formula	method	result
CsN3 (110)/SnSe (100) [Pnma] heterostructure	ML-r2SCAN+rVV10 with HSE06 band edges	band offset VBM(CsN3) − VBM(SnSe) -0.64 eV
LiBr (100)/MgSiN2 (100) heterostructure	ML-r2SCAN+rVV10 with HSE06 band edges	band offset VBM(LiBr) − VBM(MgSiN2) -0.86 eV